Rough figures, taken from calculations and perturbed at random

hafnium dioxide (HfO2) (space group Pca21), Ti dopant on a Hf site neighboring a N dopant on an O site / approximate HSE06 (remark: some electrons of N_O–Ti_Hf(-6) may be the host's own; N_O–Ti_Hf(-6) may not be converged) / (-5/-6) level's depth below the conduction band minimum 0.34 eV
rock-salt magnesia, vacant O site neighboring a B dopant on a Mg site / approximate HSE06 (remark: B_Mg–v_O can rearrange into a lower defect) / (0/-1) level's depth below the conduction band minimum 0.66 eV